Au9Ca2Ba [Cc, #9] was studied in ML-r²SCAN, where its minimum plasma energy ħω_p equals 3.13 eV.
Within ML-r²SCAN, AgBaSi3 [I4mm, #107] is found to have a minimum plasma energy ħω_p of 2.13 eV.
Within ML-r²SCAN, Ti8ScB18 [P6/mmm, #191] is found to have a minimum plasma energy ħω_p of 4.09 eV.
Cu2AuScPo4 [I-42m] was studied in ML-r²SCAN, where its minimum plasma energy ħω_p equals 2.57 eV.
Within ML-r²SCAN, Sc6Pt4Ca [I-42m, #121] is found to have a minimum plasma energy ħω_p of 1.63 eV.
Within ML-r²SCAN, Ti5GeN4 [P63/mmc, #194] is found to have a minimum plasma energy ħω_p of 3.21 eV.
OsSrO3 [R-3c, #167] was studied in ML-r²SCAN, where its minimum plasma energy ħω_p equals 2.93 eV.
In5PdBa4 [P4/mmm, #123] was studied in ML-r²SCAN, where its minimum plasma energy ħω_p equals 2.16 eV.
Within ML-r²SCAN, La5Tl2Bi [I4/mcm] is found to have a minimum plasma energy ħω_p of 1.47 eV.
Pt5CoZn9Al [P-3, #147] was studied in ML-r²SCAN, where its minimum plasma energy ħω_p equals 3.78 eV.
Within ML-r²SCAN, La2Zr18AlSe4S2 [I-4m2] is found to have a minimum plasma energy ħω_p of 1.31 eV.
Within ML-r²SCAN, La6RuCo2Pd [R3] is found to have a minimum plasma energy ħω_p of 2.17 eV.
Within ML-r²SCAN, GaHf2Ge2 [C2/m, #12] is found to have a minimum plasma energy ħω_p of 2.75 eV.
Lu5GeAu4 [P4/mmm, #123] was studied in ML-r²SCAN, where its minimum plasma energy ħω_p equals 3.39 eV.
Within ML-r2SCAN+rVV10, La6Sb3AsP2 [C2/m] is found to have a minimum plasma energy ħω_p of 0.93 eV.
Ni2AgY8 [C2/m, #12] was studied in ML-r²SCAN, where its minimum plasma energy ħω_p equals 1.64 eV.
Pd6Cu5Zr3 [Pmmn, #59] was studied in ML-r²SCAN, where its minimum plasma energy ħω_p equals 2.35 eV.
V6Cu7Bi2AsAu [R3m] was studied in ML-r2SCAN+rVV10, where its minimum plasma energy ħω_p equals 1.12 eV.
Within ML-r²SCAN, Zn2Pd3Er [P63/mmc, #194] is found to have a minimum plasma energy ħω_p of 4.29 eV.
Within ML-r²SCAN, Y2Co2GaC [Immm] is found to have a minimum plasma energy ħω_p of 1.80 eV.
Within ML-r²SCAN, Cu9Ga3AlBa [I4/mcm, #140] is found to have a minimum plasma energy ħω_p of 3.88 eV.
IrCu2InZnAl2 [P-6m2, #187] was studied in ML-r²SCAN, where its minimum plasma energy ħω_p equals 4.77 eV.
Within ML-r²SCAN, WZnAl2 [P4/nmm] is found to have a minimum plasma energy ħω_p of 1.99 eV.
InYSi [Cmcm, #63] was studied in ML-r²SCAN, where its minimum plasma energy ħω_p equals 3.48 eV.